In place of calculations or measurements, all entries below give a machine-learned model's estimate of what the named method would yield. Some random noise has been added.

Estimated relaxed work of separation for the Sb(0001)/fluorite-type SrF2(111) interface with an amount of H equivalent to 1.12 ML (remark: this method failed a lab check: a work of adhesion's change between two substrates) (estimated r2SCAN+rVV10): 0.2 J/m2.
Our estimated r2SCAN estimate of the relaxed interfacial work of separation for the Sb(0001)/ZrO2-ended cubic perovskite-type BaZrO3(001) interface after the addition of 0.75 ML of Cr (remark: not checked against measurements) is about 0.6 J/m².
Density functional theory with estimated r2SCAN puts the relaxed work of adhesion for the interface between Ca(111) and C-ended tungsten carbide-type WC(0001) containing 6.3 Cl atoms per square nanometre (remark: not checked against measurements) at about 4.5 J/m2.
Q: What is the estimated r2SCAN+rVV10 work of separation (relaxed separated slabs minus the joined interface, per unit area, with the impurity on its preferred side) for a layer of Sn(100) on a substrate of CoSi2(110) (fluorite structure) with 7.5 atoms of C per square nanometre sandwiched between them (remark: this method has passed no lab check, and failed one on pairs that react)? A: 1.3 J/m².
Estimated r2SCAN+rVV10 puts the work of separation (relaxed, with the impurity staying on whichever surface gives the lower energy) for an interface holding a sheet density of 2.2e14 P atoms per cm² between Ga(010) and molybdenum disilicide-type WSi2(001) (remark: this method has passed no lab check, and failed one on pairs that react) at about 1.7 J/m2.
Note on TiN(001) on VB(101) (CrB structure) with 7.4e14 Cl atoms per square centimetre between them (remark: not checked against measurements): work of separation after relaxation with estimated r2SCAN is 0.2 J/m².
Estimated r2SCAN+rVV10 predicts the separation energy per unit area (after relaxation, impurity kept on the side that minimizes the energy) for an interface holding an amount of Zr equivalent to 1.08 ML between Ag(001) and C40-type TaSi2(0001) (remark: this method has passed no lab check, and failed one on pairs that react) to be 2.93 J/m².
Q: What is the estimated r2SCAN impurity-modified work of separation for B-ended ZrB2(0001) (aluminium diboride structure) coated with RuAl(110), with S impurities at 1.3e15 cm⁻² at the boundary (remark: not checked against measurements)? A: 0.7 J/m².
For reference, the estimated r2SCAN+rVV10 relaxed separation work for Ir(001) on Li2CO3(001) (zabuyelite structure) with 6.8e14 atoms/cm² of C trapped beneath the film (remark: this method failed a lab check: a work of adhesion's change between two substrates) is 0.3 J/m2.
For a layer of Rh(111) on a substrate of HfO2(001) (tetragonal zirconia structure) with F impurities at 6.5e14 cm⁻² sandwiched between them (remark: not checked against measurements), we find the estimated r2SCAN relaxed work of adhesion to be 1.5 J/m².
Q: What is the estimated r2SCAN relaxed work of separation (impurity left on the energetically preferred surface) for Os(0001) on Fe2P-type Pd2Si(11-21) with 1.9e14 Cl atoms per square centimetre where the two meet (remark: not checked against measurements)? A: 2.01 J/m².
Modelling the TiN(001)/rhenium diboride-type ReB2(11-20) interface with P at a coverage of 1/3 ML (remark: this method has passed no lab check, and failed one on pairs that react) with estimated r2SCAN+rVV10, one finds that the film-substrate work of separation (including relaxation, with the impurity remaining on the surface where it is more stable) is 0.52 J/m².
The estimated r2SCAN work of separation (relaxed, with the impurity staying on whichever surface gives the lower energy) for Au(001) on LiYF4(112) (scheelite structure) with 6.4 B atoms per square nanometre where the two meet (remark: not checked against measurements) is 0.2 J/m².
In estimated r2SCAN, the relaxed separation work (lower of the values for leaving the impurity on the film or on the substrate) associated with NbN(001) (rock salt structure) coated with Pd(001), with Ti at a coverage of 0.69 ML at the boundary (remark: not checked against measurements) is 3.11 J/m2.
In the estimated r2SCAN+rVV10 description of TiN(001) on Ru-ended RuSi(111) (caesium chloride structure) with a sheet density of 1.3e15 S atoms per cm² where the two meet (remark: this method has passed no lab check, and failed one on pairs that react), the relaxed work of separation is about 1.1 J/m².
